non-crystalline Pb–P–B–Si–O (22.4 at.% Pb, 8.1 at.% P, 7.7 at.% B, 2.4 at.% Si and 59.3 at.% O) by ML-r2SCAN+rVV10 (remark: a learned potential made the glass) -> Young's modulus 34.5 GPa
non-crystalline GeAsSbS (atomic ratio Ge:As:Sb:S = 6:22:21:51) by ML-r2SCAN+D3 (remark: a learned potential made the glass) -> predicted band gap Eg excluding band-tail states 1.81 eV